Estimates from a network trained on simulations for real and hypothetical materials (not first-principles results)

With an ML model of a dielectric-dependent hybrid + spin-orbit coupling, we obtain for β-Al0.5In0.5GaO3/β-AlGaO3 on β-Ga2O3(−201) (remark: this method failed a lab check) a hole barrier from the first layer into the second of 0.6 eV.

Calculations on the BiYO3–KTaO3 heterointerface grown on NaTa0.5Nb0.5O3(001) with an ML model of a dielectric-dependent hybrid + spin-orbit coupling (remark: this method failed a lab check) yield a hole barrier from the first layer into the second of 1.3 eV.

Calculations on the β-(Al0.125Ga0.875)2O3–β-(In0.25Ga0.75)2O3 heterointerface grown on β-AlIn0.5Ga0.5O3(−201) with an ML model of a dielectric-dependent hybrid + spin-orbit coupling (remark: this method failed a lab check) yield a hole barrier from the first layer into the second of -0.2 eV.

With an ML model of a dielectric-dependent hybrid + spin-orbit coupling, we obtain for the BaSnO3–KTa0.75Nb0.25O3 heterointerface grown on LaScO3(001) (remark: this method failed a lab check) a hole barrier from the first layer into the second of -0.5 eV.